Values estimated by a neural network for possibly hypothetical materials (not first-principles results)

## NiZn2GaS4 (nickel zinc gallium sulfide) (P-42m, No. 111), (001)-oriented surface
an ML model of the study of adsorption in HSE06+D4 (starting from r²SCAN's structures) results
adsorption energy of CO by HSE06+D4: -0.8 eV

## interface of K0.5Na0.5NbO3 with LaScO3, (001) orientation, at the in-plane lattice constant of PbZr0.75Sn0.25O3
an ML model of a dielectric-dependent hybrid+SOC results
remark: this method failed a lab check
hole barrier from the first layer into the second: 0.4 eV

## interface of SrZr0.75Ge0.25O3 with La0.5Y0.5ScO3, (001) orientation, at the in-plane lattice constant of GdScO3
an ML model of a dielectric-dependent hybrid+SOC results
remark: this method failed a lab check
hole barrier from the first layer into the second: -0.5 eV

## GeSi7C8 (P-3m1, No. 164), carbon monovacancy (V_C)
ML-HSE06 results
remark: further charges may be stable
transition level above valence band (+1/0): 1.6 eV